Estimated by a model fitted to DFT

Within surrogate r2SCAN, the -1 state of F on interstitial sites in zinc-blende GaSb is found to have a hopping barrier for long-range diffusion of 0.97 eV.

Within ML-r2SCAN, Ta in interstitial configuration with charge 0 in SiC (3C) is found to have a long-range migration barrier of 1.62 eV.

Within ML-predicted r2SCAN, C(Ni) diffusing via V(Ni) in NiSi2 (fluorite-type) is found to have a rate-limiting migration barrier of 2.8 eV.

Within ML-r2SCAN, the -1 state of As_Se + V_Se complex in ZnSe (space group F-43m) (zinc-blende) is found to have a migration energy of 2.32 eV.

Within ML-r2SCAN, S atom at an interstitial site carrying total charge +2 in bixbyite Y2O3 is found to have an activation energy for migration of 1.77 eV.

Interstitial titanium diffusion in Si2N2O (space group Cmc21) (orthorhombic, charge 0) was studied in surrogate HSE06, where its migration energy equals 0.69 eV.

K_Cu with a neighbouring V_Cu in Cu (fcc) was studied in estimated r2SCAN, where its hopping barrier for long-range diffusion equals 1.3 eV.

Ge migration by the vacancy mechanism in SnO2 (space group P42/mnm) (rutile, on Sn's site, paired with a vacancy of Sn, charge -4) was studied in estimated r2SCAN, where its activation energy for migration equals 2.58 eV.

Within estimated HSE06, Ru in interstitial configuration with charge +3 in CdTe (space group F-43m) (zinc-blende) is found to have a migration barrier of 1.03 eV.

Se substituting O and migrating via a O vacancy in the +2 charge state in SiO2 (α-quartz) was studied in ML-estimated HSE06, where its migration energy equals 3.83 eV.

Re_Y + V_Y complex in the -2 charge state in YOF (rhombohedral) was studied in ML-estimated r2SCAN, where its migration barrier equals 3.37 eV.

Within ML-predicted HSE06, In_i in charge state +3 in zinc-blende ZnTe is found to have a rate-limiting migration barrier of 1.22 eV.

Within ML-HSE06, the H interstitial with charge -1 in SrTiO3 (tetragonal) is found to have a migration barrier of 0.9 eV.

Within surrogate HSE06, Pd_i in the 0 charge state in GaAs (zinc-blende) is found to have a diffusion barrier of 0.32 eV.

Within ML-predicted r2SCAN, substitutional Fe on the Si sublattice diffusing with a Si vacancy [-1] in Si (diamond-cubic) is found to have a hopping barrier for long-range diffusion of 1.3 eV.

Br(i)^-1 in LaAlO3 (space group R-3c) (rhombohedral) was studied in ML-predicted HSE06, where its migration barrier equals 1.25 eV.

Within surrogate HSE06, F in interstitial configuration carrying total charge +1 in GaP (space group F-43m) (zinc-blende) is found to have a migration barrier of 1.94 eV.

The Pd interstitial, q = +2 in Y3Al5O12 (space group Ia-3d) (garnet) was studied in ML-r2SCAN, where its energy barrier for diffusion (excluding formation) equals 0.97 eV.

Within ML-HSE06, As in interstitial configuration carrying total charge +1 in bixbyite In2O3 is found to have a migration enthalpy of 1.45 eV.

The 0 state of interstitially diffusing Sn in zinc-blende AlAs was studied in surrogate HSE06, where its energy barrier for diffusion (excluding formation) equals 1.01 eV.

Te_N–V_N pair with charge +2 in Si3N4 (space group P63/m) (β-phase) was studied in ML-estimated r2SCAN, where its migration barrier equals 5.04 eV.

As_Zn bound to a nearest-neighbour Zn vacancy [+1] in ZnS (space group F-43m) (zinc-blende) was studied in estimated HSE06, where its hopping barrier for long-range diffusion equals 2.22 eV.